* Ta₃V electrode on a-HfO₂: ML-r²SCAN (remark: a learned potential made the glass; this method failed a lab check) WF_eff 3.74 eV
* largely disordered Zr₃Ba electrode on a-ZrO₂: ML-r²SCAN (remark: a learned potential made the glass; this method failed a lab check) WF_eff 3.49 eV
* Sb3Y on amorphous Al2O3: ML-r²SCAN (remark: a learned potential made the glass; this method failed a lab check) WF_eff 4.03 eV
* Ta₃Y electrode on a-Al₂O₃: ML-r²SCAN (remark: a learned potential made the glass; this method failed a lab check) WF_eff 3.45 eV
* largely disordered La₃Cu electrode on a-Al₂O₃: ML-r²SCAN (remark: a learned potential made the glass; this method failed a lab check) WF_eff 3.31 eV
* crystalline Zr₃TiN₄ electrode on a-Al₂O₃: ML-r²SCAN (remark: a learned potential made the glass; this method failed a lab check) WF_eff 3.13 eV
* crystalline NbScN₂ electrode on a-ZrO₂, with 2 interfacial O atoms per nm²: ML-r²SCAN (remark: a learned potential made the glass; this method failed a lab check) WF_eff 4.17 eV
* Ru3Pb on amorphous HfO2 with 2 O/nm² between them: ML-r²SCAN (remark: a learned potential made the glass; this method failed a lab check) WF_eff 4.71 eV
* Sn₃Ru electrode on a-HfO₂, with 2 interfacial O atoms per nm²: ML-r²SCAN (remark: a learned potential made the glass; this method failed a lab check) WF_eff 4.59 eV
* CrSi₃ electrode on a-HfSiO₄, with 2 interfacial O atoms per nm²: ML-r²SCAN (remark: a learned potential made the glass; this method failed a lab check) WF_eff 4.50 eV
* Y₃Pd electrode on a-ZrO₂, with 7 interfacial O atoms per nm²: ML-r²SCAN (remark: a learned potential made the glass; this method failed a lab check) WF_eff 3.50 eV
* Mo₃Nb electrode on a-SiO₂: ML-r²SCAN (remark: a learned potential made the glass; this method failed a lab check) WF_eff 3.96 eV
* InSi₃ electrode on a-Al₂O₃, with 2 interfacial O atoms per nm²: ML-r²SCAN (remark: a learned potential made the glass; this method failed a lab check) WF_eff 4.18 eV
* AgHf electrode on a-ZrO₂: ML-r²SCAN (remark: a learned potential made the glass; this method failed a lab check) WF_eff 3.72 eV
* crystalline TaWN₂ electrode on a-HfO₂: ML-r²SCAN (remark: a learned potential made the glass; this method failed a lab check) WF_eff 4.60 eV
* AlBa electrode on a-ZrO₂: ML-r²SCAN (remark: a learned potential made the glass; this method failed a lab check) WF_eff 3.56 eV
* crystalline W₃TiN₄ electrode on a-HfO₂, with 2 interfacial O atoms per nm²: ML-r²SCAN (remark: a learned potential made the glass; this method failed a lab check) WF_eff 4.20 eV
* Ba₃Ta electrode on a-HfO₂: ML-r²SCAN (remark: a learned potential made the glass; this method failed a lab check) WF_eff 3.25 eV
* largely disordered Ca electrode on a-Al₂O₃, with 2 interfacial O atoms per nm²: ML-r²SCAN (remark: a learned potential made the glass; this method failed a lab check) WF_eff 3.13 eV
* CuHf on amorphous Al2O3 with 4.5 O/nm² between them: ML-r²SCAN (remark: a learned potential made the glass; this method failed a lab check) WF_eff 3.80 eV
* Ta₃Si electrode on a-HfSiO₄: ML-r²SCAN (remark: a learned potential made the glass; this method failed a lab check) WF_eff 4.17 eV
* crystalline RhTi electrode on a-HfO₂, with 7 interfacial O atoms per nm²: ML-r²SCAN (remark: a learned potential made the glass; this method failed a lab check) WF_eff 4.24 eV
* Al3Cr on amorphous Al2O3: ML-r²SCAN (remark: a learned potential made the glass; this method failed a lab check) WF_eff 3.65 eV
* crystalline TaTc electrode on a-SiO₂: ML-r²SCAN (remark: a learned potential made the glass; this method failed a lab check) WF_eff 4.17 eV